Surrogate-model predictions for possibly hypothetical materials (not first-principles results).

[ML-DFT-r2SCAN] Rh3Ga2In in No. 123: elastic stiffness C66 = 80.0 GPa
[ML-DFT-r2SCAN] NaCrSeF2 in No. 123: elastic stiffness C66 = 41.9 GPa
[ML-DFT-r2SCAN] Ti3GeO2 in Fddd: elastic stiffness C66 = 89.4 GPa
[ML-DFT-r2SCAN] Hf6AuGa5 in No. 65: elastic stiffness C66 = 44.6 GPa
[ML-DFT-r2SCAN] B4Si2H in No. 65: elastic stiffness C66 = 84.7 GPa
[ML-DFT-r2SCAN] As3TeO9 in No. 9: elastic stiffness C66 = 16.7 GPa
[ML-DFT-r2SCAN] Y5Co4Pd in No. 123: elastic stiffness C66 = 44.7 GPa
[ML-DFT-r2SCAN] LaRhPdSbAs in No. 129: elastic stiffness C66 = 38.7 GPa